# Machine-learning estimates for known or invented materials

Rb2CsTaS4 (space group P6_3) by ML-r2SCAN+rVV10 => predicted VBM–CBM gap 3.14 eV
Sc4Ni2Cu (space group R-3m) by ML-r2SCAN => predicted VBM–CBM gap 0.00 eV
Hf5Ti2Ge3O20 (space group I-4m2) by ML-r2SCAN+rVV10 => predicted VBM–CBM gap 3.34 eV
Bi12MnO20 (space group I23) by ML-r2SCAN => predicted VBM–CBM gap 1.37 eV